Al1 Sc1 Te3 Zn1 [P2_1/m] by ML-r2SCAN+rVV10 -> incompressibility 34.0 GPa
W2B/Si(001) Schottky junction by ML-r2SCAN with HSE06 band edges (remark: this method failed a lab check) -> n-SBH 0.49 eV
AgTaxNb1−xO3 (x = 0.75)/AgSbO3 on a (001) NaNbO3 substrate by an ML model of a dielectric-dependent hybrid + SOC (remark: this method failed a lab check) -> conduction-band offset (AgSbO3 minus AgTa0.75Nb0.25O3) -1.87 eV
amorphous SiO2/HfO2 interface modified by an oxide layer of 75 at.% Po and 25 at.% Y on a cation basis by ML-DFT-r2SCAN (remark: a learned potential made the glass; this method failed a lab check; the HfO2 is largely crystalline) -> threshold voltage shift -0.780 V